Q: What does ML-DFT (r2SCAN) give for Ti3Nb2Ge (P4/mmm)?
A: The smallest eigenvalue of the unscreened plasma frequency tensor is 2.7 eV.

Task: estimate the ML-DFT (r2SCAN) result for orthorhombic Sc2Mn5B4 (No. 69).
Answer: smallest eigenvalue of the unscreened plasma frequency tensor 2.3 eV

Task: estimate the ML-DFT (r2SCAN) result for orthorhombic Ca2IrPdSi4 (No. 38).
Answer: smallest eigenvalue of the unscreened plasma frequency tensor 3.7 eV

Task: estimate the ML-r²SCAN+rVV10 result for tetragonal Ba6Nb2Bi9SbIr12 (No. 115).
Answer: smallest eigenvalue of the unscreened plasma frequency tensor 1.1 eV

Q: What does ML-DFT (r2SCAN) give for monoclinic La2InGe3 (No. 8)?
A: The smallest eigenvalue of the unscreened plasma frequency tensor is 2.4 eV.

Task: estimate the ML-DFT (r2SCAN) result for tetragonal ordered Mg0.5Zn0.5Ba (No. 119).
Answer: smallest eigenvalue of the unscreened plasma frequency tensor 2.7 eV

Q: What does ML-DFT (r2SCAN) give for Ca4AlZn2Cu2Au7 (P-31c)?
A: The smallest eigenvalue of the unscreened plasma frequency tensor is 4.1 eV.

Q: What does ML-DFT (r2SCAN) give for orthorhombic AgCdSb (No. 39)?
A: The smallest eigenvalue of the unscreened plasma frequency tensor is 1.7 eV.

Task: estimate the ML-DFT (r2SCAN) result for tetragonal Mn6GaNi2Ag2Pd (No. 123).
Answer: smallest eigenvalue of the unscreened plasma frequency tensor 3.9 eV

Q: What does ML-DFT (r2SCAN) give for tetragonal Mn2Pd2Ga (No. 127)?
A: The smallest eigenvalue of the unscreened plasma frequency tensor is 3.6 eV.

Q: What does ML-r²SCAN+rVV10 give for tetragonal BaAlP (No. 129)?
A: The smallest eigenvalue of the unscreened plasma frequency tensor is 1.1 eV.

Q: What does ML-DFT (r2SCAN) give for orthorhombic CoPd5B2 (No. 71)?
A: The smallest eigenvalue of the unscreened plasma frequency tensor is 3.5 eV.